# Neural-network predictions for possibly hypothetical materials (not simulated directly)

formula & symmetry & system & method & result \\
\hline
orthorhombic InGe2(131) & Cmcm & - & ML-r2SCAN & r2SCAN-calculated hydrogen adsorption energy ΔE_H 0.04 eV \\
Sr3Co2HgSn6 & Cmmm & (151) surface & ML-RPBE & RPBE Ead(OH) -0.93 eV \\
Zr10Sc5Ni2Ru3 & Cmmm & (041) surface & ML-r2SCAN & r2SCAN-calculated fluorine adsorption energy ΔE_F -3.16 eV \\
Y2FeC2 & Pnma & (013) surface & an ML model of the study of adsorption in HSE06+D4 (starting from r²SCAN's structures) & adsorption energy E_ads of CO calculated using HSE06 with the D4 dispersion correction -2.43 eV \\
Zr3O2 & R-3c & (11-26) surface & an ML model of the study of adsorption in HSE06 (starting from r²SCAN's structures) & E_ads(H) from HSE06 -1.17 eV \\
tetragonal Al4LiFe2(100) & I4/mmm & - & ML-RPBE & RPBE adsorption energy of H -0.37 eV \\
Rh2CSe & R-3m & (10-14) surface & ML-RPBE & RPBE adsorption energy of H -0.22 eV \\
Pt2As & I4/mmm & (112) surface & an ML model of the study of adsorption in HSE06 (starting from r²SCAN's structures) & E_ads(H) from HSE06 -0.42 eV \\
cubic Al7Mg13Hf7(211) & Im-3m & - & an ML model of the study of adsorption in HSE06 (starting from r²SCAN's structures) & ΔE_ads(CO) at the HSE06 level -2.81 eV \\
triclinic Pt6Zn12Mn4Ti7Ta2(011) & P-1 & - & ML-RPBE & RPBE adsorption energy of H -0.64 eV \\
Ni2Sn3Sb3Pd & Imma & (121) surface & ML-RPBE & RPBE adsorption energy of N 1.33 eV \\
monoclinic InSr4P(100) & C2/c & - & an ML model of the study of adsorption in HSE06 (starting from r²SCAN's structures) & ΔE_ads(CO) at the HSE06 level -1.06 eV \\
VRh & Pmma & (001) surface & an ML model of the study of adsorption in HSE06 (starting from r²SCAN's structures) & ΔE_ads(NH3) at the HSE06 level -0.95 eV \\
orthorhombic GaV4Ge3(110) & Fmmm & - & an ML model of the study of adsorption in HSE06 (starting from r²SCAN+rVV10's structures) & ΔE_ads(CO) at the HSE06 level -1.80 eV \\
cubic Ir(211) & Im-3m & - & ML-RPBE & RPBE adsorption energy of N -0.11 eV \\
CoIrFeAl & F-43m & (110) surface & an ML model of the study of adsorption in HSE06 (starting from r²SCAN's structures) & E_ads(H) from HSE06 -0.81 eV \\
monoclinic Mn9Ta2Si4(20-1) & C2/m & - & ML-BEEF-vdW, on RPBE's structures & adsorption energy ΔE_H calculated with the BEEF-vdW functional -0.76 eV \\
SbPd3RhW3 & Ima2 & (010) surface & an ML model of the study of adsorption in HSE06+D4 (starting from r²SCAN's structures) & H* adsorption energy ΔE_ads (hybrid DFT, HSE06+D4) -0.63 eV \\
cubic NiNb3(100) & Fm-3m & - & ML-r2SCAN & r2SCAN-calculated nitrogen adsorption energy ΔE_N -2.76 eV \\
rhombohedral Pt14SbTe13(0001) & R3 & - & an ML model of the study of adsorption in HSE06+D4 (starting from r²SCAN's structures) & H* adsorption energy ΔE_ads (hybrid DFT, HSE06+D4) -0.31 eV \\
cubic Mn2Sc2CeN3(211) & Pm-3m & - & ML-RPBE & RPBE adsorption energy of H -0.82 eV \\
tetragonal Nb4BS4(103) & I4/mcm & - & ML-RPBE & RPBE Ead(OH) 0.56 eV \\
monoclinic CsN2O6(110) & C2/c & - & ML-RPBE & RPBE Ead(NH2) 0.72 eV \\
orthorhombic AlZn2Sr(001) & Pnma & - & an ML model of the study of adsorption in HSE06 (starting from r²SCAN's structures) & E_ads(S) from HSE06 -2.22 eV \\
monoclinic Zn3CuBa3(20-1) & C2/m & - & ML-r2SCAN & adsorption energy of CH3 calculated with the r²SCAN functional 0.31 eV \\
orthorhombic In2Se2S(110) & Imm2 & - & ML-RPBE & RPBE adsorption energy of N 2.09 eV \\
Mn3FeRh6 & Cm & (023) surface & ML-RPBE & RPBE Ead(CH3) 0.60 eV \\
orthorhombic ZnCoZr(130) & Cmcm & - & ML-BEEF-vdW, on RPBE's structures & adsorption energy ΔE_H calculated with the BEEF-vdW functional -0.71 eV \\
rhombohedral GaZnSbTe(11-20) & R3m & - & ML-RPBE & RPBE adsorption energy of Cl -0.34 eV \\
Zr5Os2B8 & Immm & (100) surface & ML-RPBE & RPBE adsorption energy of O -2.07 eV \\
orthorhombic ScNi2S4(011) & Imma & - & ML-RPBE & RPBE adsorption energy of H -0.13 eV \\
orthorhombic BiNi2Ho2(010) & Cmmm & - & ML-RPBE & RPBE adsorption energy of Cl -2.03 eV \\